Estimated by a model fitted to DFT

{"formula": "α-Al2O3", "sg": "R-3c", "case": "Br on O's site next to Ti on Al's site", "xc": "surrogate HSE06", "remark": "shallow levels aren't counted", "charge-state transition level (0/2-) referenced to the VBM [eV]": 7.71}
{"formula": "4H-silicon carbide", "case": "K-C pair (K_i–C_i)", "xc": "estimated HSE06", "remark": "shallow levels aren't counted", "charge-state transition level (3+/2+) referenced to the VBM [eV]": 0.28}
{"formula": "monoclinic hafnium oxide", "case": "Na-Be pair (Na_i–Be_i)", "xc": "estimated HSE06", "remark": "shallow levels aren't counted", "charge-state transition level (+/-) referenced to the VBM [eV]": 5.21}
{"formula": "β-gallium oxide", "case": "pair made of the vanadium interstitial and Ga-site Sn", "xc": "ML-predicted HSE06", "remark": "shallow levels aren't counted", "charge-state transition level (4+/3+) referenced to the VBM [eV]": 1.65}